We used a machine-learned model to estimate what the named method would give for every value below; these are not calculations or measurements. Some random noise has been added.

Estimated r2SCAN+rVV10 predicts the separation energy per unit area (after relaxation, impurity kept on the side that minimizes the energy) for an overlayer of Al(001) on HfSi2(111) (C49 structure) with 2.6e14 atoms/cm² of Ti at the buried interface (remark: this method has passed no lab check, and failed one on pairs that react) to be 2.5 J/m2.
At the estimated r2SCAN+rVV10 level, the relaxed work of separation for Rh(001) on delafossite-type PtCoO2(01-12) with 8.1e14 B atoms per square centimetre where the two meet (remark: this method has passed no lab check, and failed one on pairs that react) is 2.8 J/m2.
Here the relaxed adhesion energy (work per area to split the interface, minimized over which surface keeps the impurity) for Mo(110) on Sc2O3(110) (bixbyite structure) with 11.7 O atoms per square nanometre trapped beneath the film (remark: this method failed a lab check: a work of adhesion's change between two substrates) is given by estimated r2SCAN+rVV10 as 1.0 J/m².
For the relaxed adhesion energy (work per area to split the interface, minimized over which surface keeps the impurity) of a film of Al3Sc(111) on C49-type TiSi2(001) with 1/3 ML of S at the interface (remark: not checked against measurements), estimated r2SCAN yields about 0.6 J/m².
Entry for the La(111)/CrB-type VB(101) interface after the addition of an amount of Cr equivalent to 1 ML (remark: this method has passed no lab check, and failed one on pairs that react): estimated r2SCAN+rVV10 work of adhesion (energy per area to part the interface into relaxed surfaces, leaving the impurity where the energy is lower) = 3.15 J/m².
Within estimated r2SCAN+rVV10, the relaxed separation work for the Ga(010)/corundum-type Al2O3(01-12) stack with O at 13.4 atoms per nm² between the layers (remark: this method failed a lab check: a work of adhesion's change between two substrates) comes to about 1.97 J/m2.
Based on estimated r2SCAN, the relaxed work of separation (impurity left on the energetically preferred surface) for Cr(110) in contact with rock salt-type LiCl(001) across an interface containing an amount of C equivalent to 0.88 ML (remark: not checked against measurements) is estimated at 0.08 J/m².
Result for Bi(0001) in contact with monoclinic tungsten trioxide-type WO3(001) across an interface containing 2.8e14 atoms/cm² of Cr (remark: this method failed a lab check: a work of adhesion's change between two substrates), estimated r2SCAN+rVV10 level, separation energy per unit area (after relaxation, impurity kept on the side that minimizes the energy): 0.48 J/m2.
With exchange and correlation described by estimated r2SCAN, the relaxed film-substrate work of separation for Cr(110) on Zr-ended SrZrO3(101) (orthorhombic perovskite structure) with H at a coverage of 0.25 ML between them (remark: not checked against measurements) is 1.1 J/m2.
Within the estimated r2SCAN approximation, the work of separation (relaxed separated slabs minus the joined interface, per unit area, with the impurity on its preferred side) for the TiN(001)/rutile-type OsO2(110) junction incorporating S at an areal density of 7.5 nm^-2 (remark: not checked against measurements) takes the value 1.25 J/m².
